Estimated by a model fitted to DFT

ML-predicted r²SCAN+rVV10 gives P-6m2 LiPd(0001) on Pnma NiSi(001) an interfacial work of separation of 3.27 J m⁻².
ML-predicted r²SCAN+rVV10 predicts that a Pm-3m NdHg(110)/P6_3mc MoN(11-20) junction has an interfacial work of separation of 2.86 J m⁻².
ML-predicted r²SCAN+rVV10 predicts that Fm-3m PbSe(100) on R-3 CaSnF6(11-20) has an interfacial work of separation of 0.43 J m⁻².
ML-predicted r²SCAN+rVV10 gives an I4/mmm MoSi2(110)/R-3m Tl2O(0001) junction (remark: this method failed a lab check: work of separation) an interfacial work of separation of 0.96 J m⁻².